Calculated results with some random noise added

Crystal, Space group, System, Method, Remark, Result
zinc-blende GaAs, -, nearest-neighbour configuration of the Ga monovacancy and substitutional Se on the As site, approximate HSE06, -, transition level for 0/-1 relative to the VBM 0.48 eV
wurtzite GaN, -, "mobile interstitial Cr, q = +3, unpaired electrons: 3", approximate r2SCAN, -, diffusion barrier (within the (0 0 1) plane) 2.02 eV
2H-AlN, -, B-on-Al substitution as a nearest neighbour of Si occupying one Al site, approximate HSE06, -, 0/-1 transition level relative to the CBM (downward) 0.99 eV
monoclinic ZrO2, -, complex of C in place of one O atom and La substituting for Zr, approximate HSE06, -, depth of the 0/-1 level below the CBM 2.02 eV
litharge-type SnO, -, interstitial Cu atom [+1], approximate HSE06, -, migration barrier (within the (0 0 1) plane) 0.6 eV
polar orthorhombic HfO2, -, V_Hf vacancy paired with a missing O atom, approximate HSE06, v_Hf–v_O(-4) may not be converged; v_Hf–v_O(-6) may not be converged, transition level above valence band (-4/-6) 5.69 eV
Si, Fd-3m, "migration of interstitial Ta, diamond-cubic, charge 0, unpaired electrons: 1", approximate r2SCAN, "If the spin changes on the way, to 3 unpaired electrons, the barrier in r2SCAN could be as low as 2.43 eV; If the spin changes on the way, to 3 unpaired electrons, the barrier in HSE06 could be as low as 2.36 eV", activation energy for migration (in all three dimensions) 2.53 eV
HfSiO4, I41/amd, "W on interstitial sites in the +6 charge state, zircon-type", approximate HSE06, -, migration barrier (along [0 0 1]) 1.47 eV